{"formula": "Li2PdBrCl3", "sg": "No. 38", "xc": "ML-r²SCAN+rVV10", "hole mass [m_0]": 1.86}
{"formula": "Hf3WN6", "sg": "No. 36", "xc": "ML-r²SCAN, averaged at 300 K, over all directions", "⟨mh*⟩ [m_0]": 1.35}
{"formula": "Pb3Pa2Se8", "sg": "No. 12", "xc": "ML-r²SCAN+rVV10", "hole mass [m_0]": 0.89}
{"formula": "GeS", "sg": "No. 160", "xc": "ML-HSE06 + SOC", "hole mass [m_0]": 0.272}
{"formula": "Mg4As2O9", "sg": "No. 165", "xc": "ML-r2SCAN", "hole mass [m_0]": 4.5}
{"formula": "K2CeW3O12", "sg": "No. 166", "xc": "ML-r2SCAN", "hole mass [m_0]": 2.37}
{"formula": "Cs3Hg2CaF9", "sg": "No. 164", "xc": "ML-r²SCAN+U", "hole mass [m_0]": 2.12}
{"formula": "Cs2AgSbCl6", "sg": "No. 225", "xc": "ML-HSE06 with spin-orbit coupling where it matters, averaged at 300 K, over all directions", "HSE06 mean hole effective mass mh* [m_0]": 0.39}
{"formula": "C8H12Br2S4", "sg": "No. 14", "xc": "ML-r²SCAN+rVV10", "hole mass [m_0]": 6.5}
{"formula": "C12H14S2O3", "sg": "No. 2", "xc": "ML-r²SCAN+rVV10", "hole mass [m_0]": 7.4}
{"formula": "Cs2Rb2ZnP2", "sg": "R-3m", "xc": "ML-r²SCAN+rVV10", "hole mass [m_0]": 1.49}
{"formula": "SrLa2GeN4", "sg": "No. 63", "xc": "ML-r2SCAN", "hole mass [m_0]": 1.74}